Estimates, from a fitted model

For each compound: ML-estimated energy gap [electron-volts]; ML-estimated total thermal conductivity [W m⁻¹ K⁻¹]; ML-estimated average volume per atom [Å³]
Cd0.07In0.9Te0.1As0.93, 0.54 4.22 28.3
PdNb2O4Se2, 0.76 4.25 15.23
KIn0.5Sc0.5Te2 (C2/c), 1.57 0.76 34.4
Cs4Sc(AsS3)4, 2.23 0.69 29.6
Sb1.98Ni0.02S3, 1.67 1.18 24.3
PCa0.96Sr0.04O3, 6.71 2.64 13.32
Tb2Sn3Te6, 0.30 0.77 31.5
Ba2Re6Sb2S3O23, 2.45 2.14 14.97
NiAl2Se3S, 1.27 3.35 21.3
ErP0.04V1.96BiO8, 2.64 2.11 13.58
Cu0.9Ag0.1SnIrS4, 0.97 2.36 18.85
Ba3Ho1.6Sm0.4TeO9, 4.21 2.29 15.34
Sr2NiW0.8Fe0.2S6, 0.85 0.96 21.0
Al2Te0.6S2.4, 3.44 2.78 24.0
Ba0.05YTi4Sr0.95N7, 1.51 3.47 12.00
Sr2ZrO4, 5.24 2.82 15.08